Approximate values: calculated results with some random noise added.

Next is F as an interstitial at the interface of In0.5Al0.5P on In0.5Ga0.5P(001) (1.55×10¹⁴ per cm²), where approximate HSE puts the impurity energy difference (In0.5Al0.5P bulk minus In0.5Ga0.5P bulk) at -0.57 eV.
The approximate HSE number for the (2+/0) defect level above the top of the valence band of a substitutional F impurity at the O site neighboring H in an interstitial position in α-Al2O3 (R-3c) is 5.05 eV.
As for a vacancy of O next to interstitial H in wurtzite BeO (P63mc), the (-/3-) defect level above the top of the valence band with approximate r²SCAN comes out at 7.91 eV.
Here the binding energy E_b (neutral defects, energy cost of separating the pair) for As on Si's site next to interstitial F in 4H-SiC (P63mc) is given by approximate HSE as about 3.17 eV.
For Al0.4375Ga0.5625As0.5625P0.4375/In0.125Al0.875P, pseudomorphic on GaAs(001), we find the approximate HSE06+SOC VBM of the first layer relative to the second layer to be about 0.39 eV.
For reference, the approximate HSE metastable donor ionization energy (+/0) for a substitutional F impurity at the O site neighboring a substitutional Zr impurity at the Si site in alpha-quartz SiO2 (P3221) is about 1.69 eV.
Going by approximate r2SCAN+rVV10 with HSE06 band edges, the VBM of the bottom layer relative to the top layer for 1L-GaSe/1L-MoSe2 (remark: this method failed a lab check: barrier for holes) should be about 0.66 eV.
Our approximate HSE estimate of the binding energy E_b (neutral defects, energy cost of separating the pair) for a substitutional C impurity at the O site neighboring a substitutional Ti impurity at the Al site in alpha-Al2O3 is about 2.18 eV.
Result for a vacancy of Ge next to interstitial H in zinc-blende SiGe (F-43m, an ordered alloy) (remark: v_Ge–H_i(+1) can rearrange into a lower defect; v_Ge–H_i(0) can rearrange into a lower defect; at or just beyond a band edge in HSE06), approximate HSE level, donor ionization energy (+/0): about 1.28 eV.
Next is a substitutional B atom neighboring the C self-interstitial in cubic diamond (C), where approximate HSE puts the binding energy E_b ((B_{C}–C_{i}) (q = +1) formed from B_{C} (q = -1) + C_{i} (q = +1) + h⁺, energy cost of separating the pair) at about 3.04 eV.
Property: E_seg at the most stable site; system: Ag with Ni in solid solution (800 K); approximate r²SCAN value: about -0.13 eV.
For the metastable donor ionization energy (+/0) of a substitutional Cl impurity at the O site neighboring H in an interstitial position in α-Al2O3 (R-3c), approximate HSE yields about 4.2 eV.
Entry for a substitutional F impurity at the O site neighboring a substitutional Sr impurity at the Hf site in ordered Hf0.5Zr0.5O2 (Pc, an ordered alloy): approximate r²SCAN minimum energy found with respect to the nearest pair for charge -1 and defect–defect distance 4.77 Å = 0.34 eV.
The predicted CBM of the top layer relative to the bottom layer for 1L-MoSSe/1L-HfSSe, using approximate r2SCAN+rVV10 with HSE06 band edges, is about 0.73 eV.
For the ΔSBH for electrons of the arsenic interstitial at site 1 (4 Ti and 3 Si neighbours) in an amorphous Ti0.50Si0.50 contact layer on silicon (sample 23), approximate HSE06+SOC yields about 0.1 eV.
